Values estimated by a neural network

A W vacancy in tungsten disulfide (WS2) [P63/mmc] was studied in ML-DFT-HSE06 (remark: further charges may be stable), where its (−1/0) acceptor level above the valence band equals 0.41 eV.
A Se vacancy in Zn2Al2Se5 [P21] was studied in ML-r²SCAN+rVV10 with HSE06 band edges (remark: further charges may be stable), where its (−1/0) acceptor level above the valence band equals 2.51 eV.
F incorporated on the O sublattice in strontium tungstate (SrWO4) [P4/nbm] was studied in ML-r²SCAN with HSE06 band edges (remark: further charges may be stable), where its (−1/0) acceptor level above the valence band equals 5.12 eV.
Within ML-DFT-HSE06, As incorporated on the S sublattice in lanthanum copper oxysulfide (LaCuOS) [P4/nmm] (remark: further charges may be stable) is found to have a (−1/0) acceptor level above the valence band of 0.76 eV.
Within ML-r²SCAN with HSE06 band edges, N incorporated on the O sublattice in double perovskite Sr2DyNbO6 (remark: further charges may be stable; 4f levels left out) is found to have a (−1/0) acceptor level above the valence band of 2.02 eV.
V on Co's site in Bi3CoO6 [Cmc21] was studied in ML-r²SCAN with HSE06 band edges (remark: further charges may be stable), where its (−1/0) acceptor level above the valence band equals 2.36 eV.
Within ML-DFT-HSE06, Be incorporated on the Al sublattice in Ga2Al2As2O9 [Pbam] (remark: further charges may be stable) is found to have a (−1/0) acceptor level above the valence band of 0.84 eV.
Co incorporated on the Al sublattice in ordered AlSb0.75As0.25 [P-43m] was studied in ML-r²SCAN+rVV10 with HSE06 band edges (remark: further charges may be stable), where its (−1/0) acceptor level above the valence band equals 0.30 eV.
Within ML-r²SCAN+rVV10 with HSE06 band edges, a Se antisite on the Li site in LiGeSe2 [C2/m] (remark: further charges may be stable) is found to have a (−1/0) acceptor level above the valence band of 1.01 eV.
Within ML-DFT-HSE06, Zn incorporated on the Hg sublattice in Sr11Lu24HgO48 [Imm2] (remark: further charges may be stable) is found to have a (−1/0) acceptor level above the valence band of 3.71 eV.
C incorporated on the As sublattice in boron subarsenide (B6As) was studied in ML-r²SCAN with HSE06 band edges (remark: further charges may be stable), where its (−1/0) acceptor level above the valence band equals 0.43 eV.
Within ML-DD-RSH-CAM, a Zn vacancy in ZnIn2Se2Te2 [P1] (remark: further charges may be stable) is found to have a (−1/0) acceptor level above the valence band of 0.56 eV.
Within ML-r²SCAN with HSE06 band edges, Co incorporated on the O sublattice in cation-ordered rock-salt lithium orthoniobate (remark: further charges may be stable) is found to have a (−1/0) acceptor level above the valence band of 3.86 eV.
Ge incorporated on the Sn sublattice in CaSn2F6 [P-1] was studied in ML-DD-RSH-CAM (remark: further charges may be stable), where its (−1/0) acceptor level above the valence band equals 4.41 eV.
Ni incorporated on the W sublattice in Zn3WN4 [I-42m] was studied in ML-DFT-HSE06 (remark: further charges may be stable), where its (−1/0) acceptor level above the valence band equals 1.18 eV.
Interstitial Lu in LuAgS2 [P21/c] was studied in ML-r²SCAN with HSE06 band edges (remark: further charges may be stable), where its (−1/0) acceptor level above the valence band equals 2.43 eV.